Estimated by a model fitted to DFT

cubic SrTl(110) grown on cubic ZrO2(110) by ML-r2SCAN+rVV10 (remark: this method failed a lab check: work of separation) -> ideal work of separation 1.32 J/m²
Pnma TiSi(001) on Pm-3n Nb3Te(111) by ML-r2SCAN+rVV10 -> ideal work of separation 3.66 J/m²
tetragonal V3B2(100) grown on CsCl-type PrMg(100) by ML-r2SCAN+rVV10 -> ideal work of separation 3.26 J/m²
C49 ZrSi2(010) grown on MgCu2-type YPt2(110) by ML-r2SCAN+rVV10 -> ideal work of separation 3.85 J/m²
cubic TmAu(111) grown on trigonal Ge2Sb2Te5(0001) by ML-r2SCAN+rVV10 (remark: this method failed a lab check: work of separation) -> ideal work of separation 2.08 J/m²
Pnma PdGe(011) on P-62m Pd2Si(11-21) by ML-r2SCAN+rVV10 -> ideal work of separation 2.26 J/m²
hexagonal Be(0001) grown on cubic TlBr(110) by ML-r2SCAN+rVV10 (remark: this method failed a lab check: work of separation) -> ideal work of separation 0.45 J/m²
orthorhombic CaAg(111) grown on hexagonal TaS2(0001) by ML-r2SCAN+rVV10 -> ideal work of separation 2.13 J/m²
rhombohedral Bi(01-12) grown on tetragonal TaRu(101) by ML-r2SCAN+rVV10 -> ideal work of separation 2.36 J/m²
tetragonal BaNb4O6(100) grown on cubic KZnF3(100) by ML-r2SCAN+rVV10 (remark: this method failed a lab check: work of separation) -> ideal work of separation 2.13 J/m²
P4/mmm Ba2Nb5O9(001) on Fm-3m Ag(111) by ML-r2SCAN+rVV10 -> ideal work of separation 1.15 J/m²
Pnma Cr3C2(001) on Fd-3m LaPt2(111) by ML-r2SCAN+rVV10 -> ideal work of separation 3.12 J/m²
F-43m ZnTe(110) on R-3m KPrO2(10-14) by ML-r2SCAN+rVV10 -> ideal work of separation 0.44 J/m²
body-centered cubic Li(100) grown on tetragonal Mo5Si3(100) by ML-r2SCAN+rVV10 -> ideal work of separation 2.35 J/m²
tetragonal Cu2CdGeSe4(001) grown on tetragonal KrF2(112) by ML-r2SCAN+rVV10 -> ideal work of separation 0.56 J/m²
tetragonal BaS3(100) grown on cubic InP(111)A by ML-r2SCAN+rVV10 -> ideal work of separation 1.18 J/m²
L12 VRh3(100) grown on CsCl-type ErMg(111) by ML-r2SCAN+rVV10 -> ideal work of separation 3.98 J/m²
cubic Laves phase YRh2(100) grown on pyrochlore La2Sn2O7(100) by ML-r2SCAN+rVV10 (remark: this method failed a lab check: work of separation) -> ideal work of separation 4.29 J/m²
Cu3Au-type HfIr3(111) grown on orthorhombic InI(010) by ML-r2SCAN+rVV10 (remark: this method failed a lab check: work of separation) -> ideal work of separation 1.71 J/m²
Fm-3m GeTe(100) on P-62m CaAgAs(10-10) by ML-r2SCAN+rVV10 -> ideal work of separation 1.17 J/m²
orthorhombic CsCuO(100) grown on cubic BaTe(100) by ML-r2SCAN+rVV10 -> ideal work of separation 0.49 J/m²
rock-salt NbN(100) grown on rhombohedral Sb2Te2Se(0001) by ML-r2SCAN+rVV10 (remark: this method failed a lab check: work of separation) -> ideal work of separation 0.73 J/m²
columbite-type CaNb2O6(100) grown on orthorhombic LaInO3(110) by ML-r2SCAN+rVV10 -> ideal work of separation 1.6 J/m²
orthorhombic TiSi(001) grown on cubic ZrO2(111) by ML-r2SCAN+rVV10 (remark: this method failed a lab check: work of separation) -> ideal work of separation 1.72 J/m²
Pm-3m ScAl3(111) on P63/mmc BN(0001) by ML-r2SCAN+rVV10 (remark: this method failed a lab check: work of separation) -> ideal work of separation 0.34 J/m²
Al(111) deposited on Na2O(110) by ML-r2SCAN+rVV10 (remark: this method failed a lab check: a work of adhesion's change between two substrates) -> ideal work of separation 1.41 J/m²
orthorhombic YGe(010) grown on cubic TmAu(111) by ML-r2SCAN+rVV10 -> ideal work of separation 2.2 J/m²
B2 NdCd(110) grown on monoclinic SrNb2O6(010) by ML-r2SCAN+rVV10 (remark: this method failed a lab check: work of separation) -> ideal work of separation 1.61 J/m²
NaCl-type KI(100) grown on hexagonal BaNiO3(11-20) by ML-r2SCAN+rVV10 -> ideal work of separation 0.61 J/m²
orthorhombic PbBi2S4(001) grown on cubic K2SiF6(110) by ML-r2SCAN+rVV10 -> ideal work of separation 0.24 J/m²
rhombohedral Y2C(10-14) grown on hexagonal Sr(0001) by ML-r2SCAN+rVV10 -> ideal work of separation 1.09 J/m²
Cu3Au-type VIr3(100) grown on monoclinic NbSb2(10-1) by ML-r2SCAN+rVV10 -> ideal work of separation 3.13 J/m²